ML estimates for known or invented materials (not calculations)

[ML-r2SCAN+rVV10] Ga11H8N3LiS4 (space group P1): conduction-band effective mass = 1.21 m0
[ML-DFT (r2SCAN)] HTa(PO4)2 (space group C2/m): conduction-band effective mass = 1.44 m0
[ML-DFT (r2SCAN)] SrFe4V2O12 (space group R3m): conduction-band effective mass = 13.1 m0
[ML-DFT (r2SCAN)] La3O3(OH)Se (space group R-3m): conduction-band effective mass = 1.38 m0
[ML-r2SCAN+rVV10] La12Sn5Se28 (space group P1): conduction-band effective mass = 1.51 m0
[ML-DFT (r2SCAN)] La(IO3)3 (space group P2_1/c): conduction-band effective mass = 2.8 m0
[ML-DFT (r2SCAN)] CsNaMn2F6 (space group C2/c): conduction-band effective mass = 0.54 m0
[ML-HSE06 with spin-orbit coupling where it matters, over all directions] PtSc2ZrO6 (space group Cmmm): conduction-band effective mass = 0.96 m0
[ML-DFT (r2SCAN)] KAu3GeS4 (space group C2/c): conduction-band effective mass = 0.44 m0
[ML-DFT (r2SCAN)] magnesium indium selenide (space group I-42m): conduction-band effective mass = 0.176 m0
[ML-r2SCAN+rVV10] YCd8In7Sb8S8 (space group R3m): conduction-band effective mass = 0.102 m0
[ML-r2SCAN+U+rVV10] SrCaV(PO4)2 (space group P-1): conduction-band effective mass = 0.55 m0
[ML-r2SCAN+U] Rb8Ac2MnFe3O13 (space group Cc): conduction-band effective mass = 9.6 m0
[ML-r2SCAN+U] Cs3KRb4U4Cl24 (space group R3m): conduction-band effective mass = 17.9 m0
[ML-r2SCAN+rVV10] Th5Ag3H27C10N9 (space group P2_1/c): conduction-band effective mass = 2.49 m0
[ML-r2SCAN+rVV10] Ba2LaYAu2Se4O2 (space group P-1): conduction-band effective mass = 0.39 m0